Machine-learning estimates, not calculations

formula  symmetry  case  method  remark  result
monoclinic HfO2  P21/c  nearest-neighbour configuration of the Li-on-Hf substitution and a single Hf vacancy  estimated HSE06  -  fixed-charge binding energy (q = -5) 0.04 eV
4H-SiC  -  B on the Si sublattice and the Pd_Si substitutional defect on neighbouring sites  ML-predicted HSE06  shallow levels aren't counted  -2/-3 ionization level above the VBM 2.85 eV